Machine-learning estimates, not calculations

Pnma SrNbO3(010) on I4mm Pb2ZrTiO6(110) [perovskite (100)] was studied in estimated r2SCAN+rVV10 (remark: this method failed a lab check: work of separation), where its ideal work of separation (W_sep) equals 3 J/m². Within estimated r2SCAN+rVV10, FeAl6(001) grown on Nb2C(201) is found to have an ideal work of separation (W_sep) of 3.8 J/m².